These calculated values have been blurred a little, so none is exact

Calculations on a Si–Al defect pair (Si$_{\mathrm{Hf}}$–Al$_{\mathrm{Si}}$) in tetragonal hafnium orthosilicate (HfSiO$_{4}$) (I4$_{1}$/amd) with approximate hybrid DFT (HSE06) (remark: Al_Si–Si_Hf can rearrange into a lower defect) yield a transition level above valence band (0/-1) of 0.71 eV.

Calculations on a vacancy–P defect pair (Vac$_{\mathrm{Ga}}$–P$_{\mathrm{N}}$) in wurtzite gallium(III) nitride (P6$_{3}$mc) with approximate hybrid DFT (HSE06) (remark: P_N–v_Ga can rearrange into a lower defect) yield a transition level above valence band (-2/-3) of 3.27 eV.

Calculations on a N-on-O substitution in wurtzite zinc(II) oxide with approximate hybrid DFT (HSE06) yield a transition level above valence band (0/-1) of 0.79 eV.

Calculations on a Nb–La defect pair (Nb$_{\mathrm{Hf}}$–La$_{\mathrm{Hf}}$) in monoclinic hafnium dioxide (P2$_{1}$/c) with approximate hybrid DFT (HSE06) yield a transition level above valence band (+1/0) of 0.9 eV.

Calculations on C on O's site next to Sr on Zr's site in monoclinic ZrO2 (P21/c) with approximate hybrid DFT (HSE06) (remark: C_O–Sr_Zr(+4) is lower with its parts further apart; the host may rearrange around C_O–Sr_Zr(+4); C_O–Sr_Zr(+4) may not be converged) yield a transition level above valence band (+4/+2) of 3.05 eV.

Calculations on Be on Si's site next to Be on Si's site in 4H-SiC (P63mc) with approximate hybrid DFT (HSE06) (remark: Be_Si–Be_Si can rearrange into a lower defect) yield a transition level above valence band (-1/-2) of 1.3 eV.

Calculations on Te on As's site next to a vacancy of In in CuAu-I ordered InGaAs2 (P-4m2) (an ordered alloy) with approximate hybrid DFT (HSE06) yield a transition level above valence band (-1/-2) of 0.6 eV.

With approximate hybrid DFT (HSE06), we obtain for a N–Al defect pair (N$_{\mathrm{O}}$–Al$_{\mathrm{Zr}}$) in monoclinic hafnium zirconate (HfZrO$_{4}$) (Pc) (alloy in an ordered configuration) (remark: the host may rearrange around Al_Zr–N_O(+4)) a transition level above valence band (+4/+3) of 1.37 eV.

Calculations on a Ge–Fe defect pair (Ge$_{\mathrm{Ga}}$–Fe$_{\mathrm{Ga}}$) in beta-gallia with approximate hybrid DFT (HSE06) yield a transition level above valence band (+1/0) of 2.93 eV.

With approximate hybrid DFT (HSE06), we obtain for an oxygen divacancy (Vac$_{\mathrm{O}}$–Vac$_{\mathrm{O}}$) in hexagonal lanthanum(III) oxide (P$\bar{3}$m1) a transition level above valence band (-3/-4) of 4.83 eV.